Estimates from a network trained on simulations for possibly hypothetical materials (not simulated directly)

[ML-r²SCAN with HSE06 band edges] TiIr3 contact to α-Ga2O3 (0001) (remark: this method failed a lab check): n-type SBH = 0.72 eV
[ML-r²SCAN with HSE06 band edges] PtBi contact to AlGaN2 (0001) (remark: this method failed a lab check): n-type SBH = 1.63 eV